Output of a DFT surrogate for possibly hypothetical materials

compound  space group  method  estimated band gap [eV]
lanthanum gold arsenide La3Au3As4  I-43d  ML-HSE06 hybrid DFT  1.06
MgMnRh6W4O24  P-1  ML-HSE06 hybrid DFT  1.56
GaInMg4Na2Te8  P1  ML-HSE06 hybrid DFT  2.49
F2La3Se2  R-3m  ML-HSE06 hybrid DFT  0.00